Estimates for ideal, clean interfaces

According to ML-predicted r2SCAN+rVV10, HfN (100) [Fm-3m] on a SrMg2As2 (0001) [P-3m1] substrate (remark: this method failed a lab check: work of separation) has a work per unit area to separate the interface into two free surfaces of 1 J m-2. According to ML-predicted r2SCAN+rVV10, NiAs (10-10) [P63/mmc] on a Th3P4 (110) [I-43d] substrate (remark: this method failed a lab check: work of separation) has a work per unit area to separate the interface into two free surfaces of 1.64 J m-2. At the ML-predicted r2SCAN+rVV10 level, CaCrO4 (110) [I41/amd] on a ZnGeN2 (100) [Pna21] substrate shows a work per unit area to separate the interface into two free surfaces of 0.92 J m-2. According to ML-predicted r2SCAN+rVV10, ScNbO4 (010) [P2/c] on a MgCN2 (01-12) [R-3m] substrate has a work per unit area to separate the interface into two free surfaces of 1.04 J m-2. At the ML-predicted r2SCAN+rVV10 level, P42/mnm CoGa3(001) on Fm-3m BaS(100) (remark: this method failed a lab check: work of separation) shows a work per unit area to separate the interface into two free surfaces of 1.18 J m-2. At the ML-predicted r2SCAN+rVV10 level, Ba2ZrS4 (001) [I4/mmm] on a NaCl (100) [Fm-3m] substrate shows a work per unit area to separate the interface into two free surfaces of 0.33 J m-2. According to ML-predicted r2SCAN+rVV10, VH2 (111) [Fm-3m] on a TiB (101) [Pnma] substrate has a work per unit area to separate the interface into two free surfaces of 3.49 J m-2. At the ML-predicted r2SCAN+rVV10 level, Im-3m Li(110) on Fm-3m ThN(111) shows a work per unit area to separate the interface into two free surfaces of 1.74 J m-2. According to ML-predicted r2SCAN+rVV10, Cu2SnTe3 (010) [Imm2] on a PdCu3 (100) [Pm-3m] substrate has a work per unit area to separate the interface into two free surfaces of 1.72 J m-2. According to ML-predicted r2SCAN+rVV10, TiTc (110) [Pm-3m] on a CuAl2 (211) [I4/mcm] substrate has a work per unit area to separate the interface into two free surfaces of 3.95 J m-2. At the ML-predicted r2SCAN+rVV10 level, TaNi3 (001) [Pmmn] on an YPt3 (100) [Pm-3m] substrate shows a work per unit area to separate the interface into two free surfaces of 4.24 J m-2. At the ML-predicted r2SCAN+rVV10 level, GeO2 (10-11) [P3121] on a Mg2SiO4 (100) [Pnma] substrate shows a work per unit area to separate the interface into two free surfaces of 1.4 J m-2. At the ML-predicted r2SCAN+rVV10 level, P-31c Ti6O(10-10) on Ibam Ti6Ge5(110) shows a work per unit area to separate the interface into two free surfaces of 3.91 J m-2. According to ML-predicted r2SCAN+rVV10, Au (001)/Si-terminated V3Si (111) (A15 structure) (remark: this method has passed no lab check, and failed one on pairs that react) has a reversible work per unit area to separate the interface into two free surfaces of 3.25 J m-2. At the ML-predicted r2SCAN+rVV10 level, Ta3B2 (100) [P4/mbm] on an YSe (100) [Fm-3m] substrate shows a work per unit area to separate the interface into two free surfaces of 1.95 J m-2. At the ML-predicted r2SCAN+rVV10 level, P63/mmc Sr(10-10) on P63/mmc Tm(0001) shows a work per unit area to separate the interface into two free surfaces of 1.44 J m-2.